A neutral Nb vacancy in tetragonal NbTe3Mo2O12 (No. 81) (μ_Nb at the Nb-rich limit) was studied in ML-r2SCAN, where its E_form equals 7.71 eV. A neutral Zn vacancy in orthorhombic NbZn (No. 63) (μ_Zn at the Zn-rich limit) was studied in ML-r2SCAN, where its E_form equals 2.25 eV.